# Machine-learning estimates for materials that may not exist

[ML-RPBE] Zr-Sn compound Zr5Sn4 (No. 193), (0001) face: adsorption energy of H by RPBE = -1.19 eV
[ML-r2SCAN+rVV10] rhombohedral MoS2 (0001) deposited on orthorhombic CrSBr (001) (remark: this method failed a lab check): work of separation = 0.22 J/m²
[ML-r2SCAN+U] TlMnGaF6 (P312): estimated band gap = 3.93 eV
[ML-r2SCAN meta-GGA] potassium rubidium silver sulfide KRbAg4S3 (No. 12): hole mass = 0.63 m_e
[ML-r2SCAN meta-GGA] Ba-Pd-Pb compound Ba2PdPb (No. 11), (10-3) face: work function = 2.65 eV
[ML-RPBE] tantalum gold carbide Ta6Au2C3 (No. 166), (0001) face: adsorption energy of OH by RPBE = 0.74 eV
[ML-r2SCAN meta-GGA] Cs2Ac2Cr3MoO16 (No. 9): hole mass = 16.3 m_e
[ML-r2SCAN+rVV10] R-3m PtCoO2(01-12) on R-3m Bi2Se3(0001) (remark: this method failed a lab check): work of separation = 0.59 J/m²
[ML-r2SCAN meta-GGA] Ag4Li5(BO3)3 (C2/c) (remark: without LO-TO splitting): highest zone-center phonon = 1278 cm-1
[ML-r2SCAN+U and HSE06] aluminum iridium vanadium oxide AlIrV2O8 (No. 12): electronic permittivity = 4.88
[ML-r2SCAN meta-GGA] sodium lithium lanthanum arsenide NaLi2LaAs2 (No. 164): electron effective mass = 0.53 m_e
[ML-r2SCAN+rVV10] amorphous HfO2-SiO2-TiO2-GeO2 (29 mol% SiO2, 25 mol% TiO2 and 7 mol% GeO2, balance HfO2) (remark: a learned potential made the glass): density = 5.51 g/cm³
[ML-r2SCAN meta-GGA] sodium gallium carbide NaGaC (No. 166): formation energy = 0.08 eV/atom
[ML-r2SCAN meta-GGA] Ti3Ir in contact with a-Al2O3 (remark: a learned potential made the glass): unrelaxed work of separation = 3.50 J/m²
[ML-r2SCAN meta-GGA] amorphous SiO2–HfO2 dielectric stack incorporating a layer of Ac–P–O with cation fractions of 75% Ac and 25% P (remark: a learned potential made the glass; this method failed a lab check; the HfO2 is largely crystalline): threshold shift = -0.564 V
[ML-r2SCAN meta-GGA] CoLi6 (R-3): shear modulus = 8.4 GPa
[ML-r2SCAN+rVV10] SrNiPdSi2 (Pmn21), (010) surface: surface energy = 1.33 J/m2
[ML-r2SCAN with HSE06 band edges] Ba3MgSb2O9 (No. 194), K_Ba (remark: further charges may be stable): transition level above valence band (0/-1) = 0.83 eV
[ML-r2SCAN meta-GGA] Zn4MgAg5 (P4/mmm): shear modulus = 27.2 GPa
[ML-r2SCAN+rVV10] ordered In0.2Al0.8Sb (No. 160), Al_In + In_Al antisite pair, charge: 0: energy to exchange two nearby atoms = -0.16 eV
[ML-r2SCAN meta-GGA] largely disordered Ag3Ru in contact with a-HfSiO4, interfacial oxygen 4.5 nm⁻² (remark: a learned potential made the glass): unrelaxed work of separation = 1.76 J/m²
[ML-r2SCAN+rVV10] BiOI monolayer on a Td-WTe2 electrode: unrelaxed work of separation = 0.21 J/m²
[ML-r2SCAN meta-GGA] yttrium aluminum telluride Y4AlTe3 (No. 13): shear modulus = 34.4 GPa
[ML-r2SCAN with HSE06 band edges] ZnSe2O5 (No. 60), Cu_Zn, in the growth that favours it most (remark: further charges may be stable): formation energy with Fermi level in mid gap = 0.14 eV
[ML-r2SCAN+rVV10] Sn2VO3(BO3) (No. 7), (001) face: surface energy = 0.46 J/m2
[ML-r2SCAN meta-GGA] amorphous Zr79Cu21 (remark: a learned potential made the glass): density = 6.83 g/cm³
[ML-HSE06 hybrid DFT] LiNi2P3O10 (No. 11): electronic permittivity = 2.86
[ML-r2SCAN meta-GGA] Cs2LiAsS4 (Cmc21), at 300 K: isotopically pure lattice thermal conductivity = 0.58 W/(m K)
[ML-r2SCAN+rVV10] Chevrel-phase YMo6Se8, neutral V_Y, Y-rich: formation energy = 4.25 eV
[ML-HSE06 hybrid DFT] CaCrTeO6 (P-31c): estimated band gap = 2.71 eV
[ML-r2SCAN+rVV10 with HSE06 band edges] orthorhombic LaScO3 (100)/cubic La2O3 (110) interface: valence offset (film less substrate) = -0.34 eV
[ML-r2SCAN+rVV10] Mn3SbTe3 (No. 176): plasma frequency = 1.41 eV